{"compound": "tetragonal Al6ScMgGeN9", "space_group": "P-421m", "method": "ML-HSE06", "ΔE_f [eV atom⁻¹]": -1.31}